Machine-learning estimates, not calculations

With ML-r2SCAN+rVV10, we obtain for the Nb3Sn(110)/BaF2(110) interface (remark: this method failed a lab check: work of separation) a work of separation of 1.23 J/m2.

Calculations on the FeRh(110)/La2BiO2(103) interface with ML-r2SCAN+rVV10 yield a work of separation of 1.85 J/m2.

Calculations on the In(101)/YCu5(10-10) interface with ML-r2SCAN+rVV10 yield a work of separation of 2.13 J/m2.

Calculations on the In(110)/LiCl(100) interface with ML-r2SCAN+rVV10 (remark: this method failed a lab check: work of separation) yield a work of separation of 0.27 J/m2.

Calculations on the Os(0001)/Ca3PN(100) interface with ML-r2SCAN+rVV10 (remark: this method failed a lab check: work of separation) yield a work of separation of 1.9 J/m2.

Calculations on the CuS2(110)/PtGe(101) interface with ML-r2SCAN+rVV10 yield a work of separation of 1.27 J/m2.

With ML-r2SCAN+rVV10, we obtain for the Cu(110)/ScGe(010) interface a work of separation of 2.32 J/m2.

Calculations on the TbAs(100)/Y5Ge3(10-10) interface with ML-r2SCAN+rVV10 yield a work of separation of 1.84 J/m2.

Calculations on the CuAu(110)/Na(100) interface with ML-r2SCAN+rVV10 yield a work of separation of 1.41 J/m2.

With ML-r2SCAN+rVV10, we obtain for the TiC(100)/LiF(100) interface (remark: this method failed a lab check: work of separation) a work of separation of 0.38 J/m2.

Calculations on the CdGeAs2(110)/tetragonal PbTiO3(100) interface with ML-r2SCAN+rVV10 yield a work of separation of 0.67 J/m2.

Calculations on Pmmn TaNi3(010) on P-6m2 MoP(10-11) with ML-r2SCAN+rVV10 yield a work of separation of 4.6 J/m2.